Read every value below as a machine-learned estimate of what the stated method would give, not as a calculation or measurement. Some random noise has been added.

Checked the ML-estimated r2SCAN+rVV10 relaxed film-substrate work of separation for Pb(111) on MoSi2(001) (molybdenum disilicide structure) with 6.8 H atoms per square nanometre between them (remark: this method has passed no lab check, and failed one on pairs that react) and got 0.8 J/m2.
Next is interstitial Pd captured by a vacancy left by a missing B atom in zinc-blende BAs (remark: all defects neutral), where ML-estimated HSE06 puts the binding energy at 4.35 eV.
Within ML-estimated r2SCAN, the relaxed work of adhesion for TiN(001)/MoSi2(001) (molybdenum disilicide structure) with 4.9e14 atoms/cm² of H between film and substrate (remark: not checked against measurements) comes to 0.7 J/m2.
ML-estimated r2SCAN predicts the interface segregation energy (lowest-energy interface site minus semiconductor bulk site) for Mg occupying one Si site at the junction of amorphous Y0.8Ta0.2O1.7 and SiGe3(001) (remark: an idealized interface; a learned potential made the glass) to be -1.3 eV.
Within ML-estimated r2SCAN+rVV10, the interfacial work of separation (both surfaces relaxed, impurity retained by the one that binds it more strongly) for Ir(111) on rock salt-type TiN(110) with a sheet density of 7.9e14 F atoms per cm² between them (remark: this method has passed no lab check, and failed one on pairs that react) comes to 0.42 J/m².
At the ML-estimated HSE06 level, the defect-pair binding energy for the nearest-neighbour pair of one C atom in place of a host Se atom and a single H atom replacing Se in monolayer MoSe2 (remark: all defects neutral) is about 0.7 eV.
The ML-estimated HSE06 data give the defect binding energy (pair and separate parts all uncharged, positive means bound) for a single Ti interstitial and a single Sn atom replacing Ga side by side in GaAs (F-43m) as 0.5 eV.
